# Learned estimates of DFT results for possibly hypothetical materials (not simulated directly)

We ran ML-r²SCAN+rVV10 on TlGeBr3 [Cmce, No. 64] and found that its Θ_D is 138 K. We ran ML-r2SCAN on ZrNb4GaPd6 [Pm] and found that its Θ_D is 321 K. We ran ML-r2SCAN on Ir6Ni19Fe4Mn2Ti2 [C222, No. 21] and found that its Θ_D is 441 K. When ZrCoMg2O6 [P21/c, No. 14] is calculated with ML-r²SCAN+U, the Θ_D is 669 K. When HfYSi [P4/nmm, No. 129] is calculated with ML-r2SCAN, the Θ_D is 318 K. We ran ML-r²SCAN+rVV10 on AuK2Sb [Cmcm, No. 63] and found that its Θ_D is 143 K. We ran ML-r2SCAN on Y2NF3 [P-4m2, No. 115] and found that its Θ_D is 484 K. We ran ML-r2SCAN on Y8Al2Zn22Ga18Rh3 [P3m1] and found that its Θ_D is 337 K. We ran ML-r2SCAN on PdIrMo6 [Pm-3, No. 200] and found that its Θ_D is 430 K. We ran ML-r2SCAN on HfY3O6 [R-3, No. 148] and found that its Θ_D is 431 K. When AuS2O5 [C2/c, No. 15] is calculated with ML-r²SCAN+rVV10, the Θ_D is 184 K. When In5LiP4Te2 [R3m, No. 160] is calculated with ML-r2SCAN, the Θ_D is 242 K. When W3Nb [P4/mmm, No. 123] is calculated with ML-r2SCAN, the Θ_D is 365 K. When CoTl4CaSe4O16 [P-1, No. 2] is calculated with ML-r2SCAN, the Θ_D is 188 K. When Pd6Ba2SiAs [R-3m, No. 166] is calculated with ML-r2SCAN, the Θ_D is 215 K. We ran ML-r2SCAN on AuCu3Ca2As4 [P-4m2, No. 115] and found that its Θ_D is 232 K. We ran ML-r2SCAN on Sr2Ga3Al [P-6m2] and found that its Θ_D is 312 K. When AlHf3C [Pm-3m, No. 221] is calculated with ML-r2SCAN, the Θ_D is 369 K. We ran ML-r2SCAN on In3PdCa3Ge2 [P-62m, No. 189] and found that its Θ_D is 312 K. When Ga4In2O9 [Pbam, No. 55] is calculated with ML-r2SCAN, the Θ_D is 499 K. When Pd2Cu4TiSc [I41/amd, No. 141] is calculated with ML-r2SCAN, the Θ_D is 344 K. We ran ML-r2SCAN on Ir5Tc [Cmmm, No. 65] and found that its Θ_D is 473 K. We ran ML-r2SCAN on LuSc4As2 [P42/mnm] and found that its Θ_D is 356 K. When Au5Rh6Cu5 [R3, No. 146] is calculated with ML-r2SCAN, the Θ_D is 269 K. We ran ML-r2SCAN on Y3Pt2AuZn3 [P-62m] and found that its Θ_D is 223 K. We ran ML-r2SCAN on KBH4 [Pnma, No. 62] and found that its Θ_D is 372 K. When HgNi5Ti4Zr3 [Amm2, No. 38] is calculated with ML-r2SCAN, the Θ_D is 338 K. We ran ML-r2SCAN on La4Ca3Zn2 [C2/m] and found that its Θ_D is 184 K. We ran ML-r2SCAN on Nb14MoRh [P4/mmm] and found that its Θ_D is 310 K. When Ta2CuO6 [P21/c, No. 14] is calculated with ML-r2SCAN, the Θ_D is 443 K. We ran ML-r²SCAN+U on MnGe3V2P6O24 [R3, No. 146] and found that its Θ_D is 529 K. When CaOHBr [Pnma, No. 62] is calculated with ML-r²SCAN+U+rVV10, the Θ_D is 270 K.